Estimates, from a fitted model

For each compound: ML-estimated elastic stiffness constant C13 [GPa]; ML-estimated highest phonon frequency [cm⁻¹]
Al0.01Rh0.99: 193, 246
SmO2: 94, 706
V2Ni3Ba2O2: 54, 401
strontium hexafluorogermanate (SrGeF6): 18.2, 643
OsSr2O4: 83, 703
Sn3Gd5: 29.6, 168
GeC: 73, 772
hexagonal FZn2 (P63/mmc, No. 194): 54, 306